Calculated results with some random noise added

approximate HSE06 gives Hf on In's site next to Zn on Ga's site in InGaZnO4 [P2/m] (an ordered alloy) a binding energy (positive if they attract) (Fermi level at the valence band's top) of 0.01 eV. approximate HSE06 predicts that boron at the aluminum position next to zirconium at the aluminum position (B(Al)–Zr(Al)) in aluminum nitride (AlN) has a transition level above valence band (+1/0) of 4.8 eV.